{"formula": "tetragonal V₈Zn₄Ir₁₅Pt₅", "sg": "P4₁, No. 76", "xc": "ML-r²SCAN", "modulus of elasticity in shear [GPa]": 132}